Machine-learning estimates, not calculations

Calculations on substitutional cadmium on the zinc sublattice next to a missing zinc atom in zinc-blende ZnSe [F-43m] with estimated HSE06 yield an energy gain upon Cd_Zn(0) + v_Zn(-1) → Cd_Zn–v_Zn(-1) of 0.21 eV.
Calculations on the Cu_i-Ni_i complex in cubic Y2O3 with estimated HSE06 yield a binding energy, neutral complex from neutral partners of 0.44 eV.
With ML-estimated HSE06, we obtain for the Mg_Hf-Na_i pair in HfO2 [Pca21] a fixed-charge binding energy (q = +1) of 0.65 eV.
With ML-estimated HSE06, we obtain for Ga substituting for Si directly beside a single Pd atom replacing Si in diamond cubic Si [Fd-3m] a binding energy in the neutral charge state of 1.16 eV.